Output of a DFT surrogate for real and hypothetical materials (not first-principles results):

With ML-r2SCAN, we obtain for InAlP$_2$(001) covered by ScCo an interface energy of -0.43 J/m².
Calculations on KRe$_2$Se$_4$F$_7$ in bilayer form with ML-r²SCAN+rVV10 (remark: this method failed a lab check) yield a work of separation of 0.276 J/m².
With ML-r2SCAN, we obtain for LaSb$_3$O$_9$ (Pmm2) (remark: without LO-TO splitting) a top optical phonon of 825 cm-1.
With ML-r²SCAN+rVV10, we obtain for C$_{11}$H$_{13}$ClN$_2$O (P$\bar{1}$) an energy of formation of -0.17 eV/atom.
With ML-r2SCAN, we obtain for Cs$_2$Ga$_2$As$_2$O (C2/m) a static permittivity of 12.2.
With ML-HSE06, we obtain for TlAg$_3$Ga$_{20}$Se$_{32}$ (I$\bar{4}$2m) an energy of formation of -0.66 eV/atom.
With ML-r²SCAN with HSE06 band edges, we obtain for Os on AlN(0001) (remark: this method failed a lab check) an electron barrier of 3.40 eV.
With an ML model of the study of adsorption in HSE06+D4 (starting from r²SCAN's structures), we obtain for a (010)-oriented surface of Sc$_2$HfAu$_3$ (Cmmm) an adsorption energy of O by HSE06+D4 of -2.21 eV.
Calculations on a (11$\bar{2}$2)-oriented surface of V$_5$Sn$_3$B (P6$_3$/mcm) with ML-r2SCAN yield a surface energy of 1.49 J/m2.
With ML-r²SCAN+rVV10, we obtain for a film of cubic CaO(100) on rhombohedral LiPb(10$\bar{1}$1) (remark: this method failed a lab check) a work of separation of 0.82 J/m².
Calculations on In$_{\mathrm{Si}}$ in CaSiP$_2$ (P4$_1$2$_1$2) with an ML model of the study of a defect (r²SCAN, against HSE06's band edges) (remark: further charges may be stable) yield a defect's formation energy in mid-gap, under the growth that favours it of 1.16 eV.
With ML-r2SCAN, we obtain for a (510)-oriented surface of Rb$_2$ZrCl$_2$F$_4$ (C2/m) (from the bulk band edges) an ionization energy of 7.82 eV.
With ML-r²SCAN+rVV10, we obtain for the (0001) surface of ScPSe3 (R-3) an ionization energy of 6.18 eV.
With ML-r²SCAN with HSE06's shift, we obtain for a-Ti$_{0.3}$Zr$_{0.27}$La$_{0.27}$W$_{0.16}$O$_{2.02}$ (remark: a learned potential made the glass; this method failed a lab check) a predicted Tauc gap of 4.27 eV.
Calculations on P and Ag on each other's sites in AgBi$_6$O$_4$(PO$_4$)$_4$ (P$\bar{1}$) (charge: 0) with ML-r2SCAN yield an energy to exchange two nearby atoms of 3.76 eV.
With ML-r²SCAN+rVV10, we obtain for a-Zn$_{0.75}$Ge$_{0.25}$O$_{1.25}$ (remark: a learned potential made the glass) a formation energy of -1.63 eV/atom.
Calculations on Ni2SiTe2 (P63/mmc) with ML-PBEsol+SOC yield a phonon-limited resistivity at 300 K of 25.5 μΩ cm.
Calculations on the junction between LaGaO$_3$ and K$_x$Ag$_{1-x}$NbO$_3$ (x = 0.5), (001) orientation, at the in-plane lattice constant of SrSnO$_3$ with an ML model of a dielectric-dependent hybrid+SOC (remark: this method failed a lab check) yield a hole barrier from the first layer into the second of -0.39 eV.
With ML-r2SCAN, we obtain for the (11-26) surface of Ti4CrMnSiAl (R3m) a surface energy of 2.11 J/m2.
Calculations on a (40$\bar{1}$)-oriented surface of K$_2$NpPu$_2$S$_6$ (C2/m) with ML-r²SCAN+rVV10 yield an ionization energy of 4.05 eV.
Calculations on a film of CsCl-type VTc(110) on hexagonal InGaO$_3$(0001) with ML-r²SCAN+rVV10 (remark: this method failed a lab check) yield a work of separation of 2.74 J/m².
Calculations on F-terminated diamond(100) covered by Pb with ML-r2SCAN yield an interface energy of -3.47 J/m².
Calculations on the orthorhombic YSi(010)/loellingite FeAs$_2$(101) contact with ML-r²SCAN+rVV10 with HSE06 band edges (remark: this method failed a lab check) yield an electron barrier of 0.85 eV.
Calculations on BaYZr$_3$Os$_2$InS (P4/nmm) with ML-r2SCAN yield a bulk modulus of 78 GPa.
Calculations on Nb$_3$B$_2$P$_4$Rh$_9$ (I$\bar{4}$2m) with ML-r2SCAN yield a predicted band gap of 0.00 eV.
Calculations on HfFe$_4$Zn (F$\bar{4}$3m) with ML-r2SCAN yield a phonon-limited resistivity at 300 K of 38.6 μΩ cm.
With ML-r2SCAN, we obtain for disodium metasilicate (Na$_2$SiO$_3$) (Cmc2$_1$) an electronic permittivity by r2SCAN of 2.36.
With ML-r²SCAN+rVV10, we obtain for a-Te$_{0.5}$Sb$_{0.43}$S$_{0.07}$ (remark: a learned potential made the glass) a density of 5.70 g/cm³.
Calculations on Na$_2$SrCdAs$_2$ (Pmc2$_1$) with ML-r²SCAN+rVV10, quasi-harmonic to first order yield a mean linear thermal expansion at 300 K by r2SCAN of 19.1 10⁻⁶/K.
With ML-r²SCAN with HSE06's shift, we obtain for amorphous Si66Ta29Na5 oxide (remark: a learned potential made the glass; this method failed a lab check) a predicted Tauc gap of 5.29 eV.
Calculations on a-Se$_{0.53}$Ge$_{0.26}$Sb$_{0.21}$ with ML-r²SCAN+rVV10 (remark: a learned potential made the glass) yield a Young's modulus of 23.0 GPa.
With ML-r²SCAN and HSE06, we obtain for Al$_2$MoO$_4$(SeO$_3$)$_2$ (Pnma) a static permittivity of 7.4.